Values estimated by a neural network for known or invented materials (not first-principles results):

[ML-r²SCAN and r²SCAN+rVV10] CuIrS2 (space group #166): electronic permittivity = 10.3
[ML-r²SCAN+U and HSE06] Sr4PrGaCl6O4 (space group #5): electronic permittivity = 3.14
[ML-r2SCAN meta-GGA] Gd3LuB4O12 (space group #12): electronic permittivity = 3.40
[ML-HSE06, on the structure from r²SCAN+U] Mn2In2Re2SnO14 (space group #3): electronic permittivity = 5.15
[ML-r²SCAN+U and HSE06] Cs2V5O13 (space group #107): electronic permittivity = 3.22
[ML-r²SCAN and r²SCAN+rVV10] Cs2Sn2S5 (space group #15): electronic permittivity = 4.51
[ML-r2SCAN meta-GGA] BaCu2GeSeTe3 (space group #1): electronic permittivity = 10.0
[ML-r2SCAN meta-GGA] BaCaMo2O8 (space group #119): electronic permittivity = 3.12
[ML-r2SCAN meta-GGA] CaTi5O11 (space group #14): electronic permittivity by r2SCAN = 5.50
[ML-r²SCAN and HSE06] Gd2SnO5 (space group #62): electronic permittivity = 3.91
[ML-r2SCAN meta-GGA] Mg2Zn3Ga2Se5S3 (space group #2): electronic permittivity by r2SCAN = 5.43
[ML-r2SCAN meta-GGA] Sr3MnFe3S7 (space group #4): electronic permittivity by r2SCAN = 6.84
[ML-HSE06 hybrid DFT] CuInSnAs4 (space group #2): electronic permittivity = 14.9
[ML-r2SCAN meta-GGA] LiZn2InS4 (space group I-42m): electronic permittivity = 5.08
[ML-r2SCAN meta-GGA] Ba4Nb2O9 (space group P-3c1): electronic permittivity by r2SCAN = 3.92
[ML-r2SCAN meta-GGA] Zr2GeRuPbO10 (space group #4): electronic permittivity = 6.94
[ML-HSE06 hybrid DFT] Ba2ScAlO6 (space group #141): electronic permittivity = 3.98
[ML-r2SCAN meta-GGA] Ba4Sn3HfO12 (space group P4/mmm): electronic permittivity by r2SCAN = 4.22
[ML-HSE06 hybrid DFT] CuFe5O8 (space group #216): electronic permittivity = 6.87
[ML-r²SCAN and PBEsol+U] TiSiO3 (space group #156): electronic permittivity = 5.73
[ML-r2SCAN meta-GGA] RbBaYWO6 (space group #11): electronic permittivity = 4.26
[ML-r2SCAN meta-GGA] As24Nb2O41 (space group #16): electronic permittivity = 4.49
[ML-HSE06 hybrid DFT] Zr(TeO3)2 (space group #14): electronic permittivity = 3.68
[ML-HSE06 hybrid DFT] LiBiO2 (space group #15): electronic permittivity = 4.89